Please note that all values here are machine-learned estimates of the indicated method's results, not actual calculations or measurements. Some random noise has been added.

Modelling substitutional As on the Si site at the boundary between silicon(111) and a film of Zr2Cu (remark: an idealized interface) with surrogate r²SCAN, one finds that the segregation energy (final minus initial energy as the dopant leaves the semiconductor interior for the best interface site) is -0.9 eV.
Property: neutral-interstitial binding energy; system: the defect in α-germanium made by adding Co at an interstitial site to a vacant site bordered by two Si in substitutional positions; surrogate HSE value: about 4.3 eV.
The entry for a Ni–Hf defect pair (Ni_Si–Hf_Si) in zinc blende Si0.5Ge0.5 (F-43m, alloy in an ordered configuration) records the surrogate HSE binding energy (positive if they attract) (between neutral defects) as about 0.9 eV.
The surrogate r²SCAN result for the bulk-to-interface segregation energy of Pd at an interstitial site in the interfacial region of Sr5Ge3 (relaxed from COD 8101451)/germanium(110) (remark: an idealized interface) is -2.2 eV.
In surrogate HSE, the binding energy (positive if they attract) (between neutral defects) associated with B_{i}-Fe_{W} in 2H-WS2 is 3.4 eV.
We consider the silver(111)/Ti-terminated Ti2AlC(0001) interface with 0.11 ML of C (remark: this method has passed no lab check, and failed one on pairs that react), for which the surrogate r2SCAN+rVV10 relaxed film-substrate work of separation is about 3.12 J m-2.
Here the E_bind (energy cost of separating the pair) for neutral defects for Ag on Si's site next to Be on Si's site in 3C-SiC (F-43m) is given by surrogate HSE as 0.1 eV.
The relaxed work of separation (impurity left on the energetically preferred surface) for tantalum disilicide (11-21) coated with gold(111), with 1.0e15 Cr atoms per square centimetre at the boundary (remark: not checked against measurements), according to surrogate r²SCAN, is 2.8 J m-2.
System: Ag at an interstitial site at the LaZn (relaxed from COD 9008827)/silicon(001) interface (remark: an idealized interface); functional: surrogate r²SCAN; segregation energy (negative when the best interface site is more stable than a site inside the semiconductor): -2.3 eV.
